Machine-learning estimates for real and hypothetical materials.

At the ML-r2SCAN+rVV10 level, Sc2Se2BrCl in Pmm2 shows a m*_DOS,h of 0.90 m0.

At the ML-r2SCAN+rVV10 with HSE06 band edges level, I-42d MgGeP2(110) on P-3c1 Mg4Ta2O9(0001) shows a conduction band offset of MgGeP2 with respect to Mg4Ta2O9 of -1.72 eV.